Estimates, from a fitted model

Columns: ML-estimated volume per atom [Å³]; ML-estimated linear thermal expansion coefficient [10⁻⁶ K⁻¹]; ML-estimated melting point [K]; ML-estimated heat of formation [eV per atom]; ML-estimated Debye temperature θ_D [kelvin]
Sc3Ga0.92Al0.08O6 = 11.44 9 2315 -3.5 650
KGeAsO5 = 13.93 11 1294 -1.9 420
Ca3Mn2P3O12 (P21/c, #14) = 12.22 12 1541 -3.0 530
BaV2P2O9 = 12.91 9 1577 -2.8 460
Sm2Pt5Ge = 18.23 10 1821 -1.0 240
Os2CdSiS4 = 18.54 6.3 1515 -0.54 250
ErCuPdSe3 = 21.3 11 1285 -1.0 210
CdSn2BeSb4 = 30.4 7.1 770 -0.03 230
CsZrBaF7 (Pmna, #53) = 17.59 22 1027 -3.9 220
Cs2SnAu2Te4 = 37.1 29 924 -0.57 110
Rb3C2Cu = 29.8 26 866 0.05 160
Ba2AgBrO2 = 26.7 12 1440 -2.2 180
Cs2Cr3SiP2S15 = 24.9 19 1094 -0.79 220
K2Re3H3C3S4O6 = 16.82 23 745 -1.0 210
Ba5Cd2W4O2 = 26.2 15 1328 -0.70 170
LuP3H6O6 = 12.08 20 641 -1.6 300
Sc2Ga2Pd = 18.17 14 1469 -0.8 340
TeH6C2Cl2O = 13.90 31 367 -0.37 200
CAsRbN2S2F5 (P21/c, #14) = 17.74 35 399 -1.2 180
Gd2N3 = 14.64 11 1796 -1.3 360
LiEuAsO4 = 12.97 11 1389 -2.5 380
CsFeC3Se3N3 = 23.1 19 627 -0.03 170
CsNb2I7 = 37.4 28 886 -0.8 110
AgGe0.04V1.96S4 = 17.79 12 1324 -0.8 280
C2FeGe = 10.92 9 1297 0.29 480
MnAsF5 = 14.96 21 634 -2.4 260
AgC4.6Se0.4O4N2H6Cl = 11.36 25 456 -0.47 240
ScMgCo4 = 13.70 13 1490 -0.24 400
CoPtBr6 = 26.6 25 633 -0.52 160
Be4Zn5As2P4 = 16.15 10 1526 -0.39 420
YbRh3 = 15.82 11 1782 -0.47 270
Ba3MgO4 = 18.61 14 1825 -2.9 310